Estimates, from a fitted model

Columns: ML-estimated band gap [eV]; ML-estimated highest phonon frequency [cm⁻¹]; ML-estimated bulk modulus B [GPa]
Be3V2In3Se12 1.42, 530, 34.9
P63/m V3Zn5O12F 3.23, 952, 108
Sr2Ni0.58Zn0.42TeO6 3.80, 765, 137
Cs2TeSnBr10 2.39, 222, 9.9
Bi2CdSiS6 1.69, 521, 39.3
LiCdBO2.85S0.15 3.93, 1307, 89
Cs4MnS3 2.61, 306, 19.0
Zn0.81Pt0.19Se 1.73, 235, 67
Sb3Se4 1.10, 218, 29.8
Rb3Nb9(TeO8)4 3.34, 939, 73
Rb3SbSe4 2.13, 241, 14.6
CaCu2Si2O7 3.07, 1032, 94
CaCdSiO4 4.84, 926, 107
K2NiSn3S8 1.73, 385, 25.3
CuAl0.75In0.25S2 2.70, 466, 87
Al2SnGeS6 2.25, 513, 29.1
FeGd2O4 2.38, 636, 136
Se0.96Te0.04Br 2.25, 269, 10.2
Ho2Te3 0.95, 157, 43.8
Ga0.94Sb1.06Se0.3 0.68, 243, 49.0
FeGe0.9Sn0.1F6 3.77, 661, 23.4
KTlPbB4O9 2.72, 1414, 51
Cu2GeS1.17Se1.83 1.20, 363, 70
Ba0.85Sr0.15Si2 1.21, 487, 35.5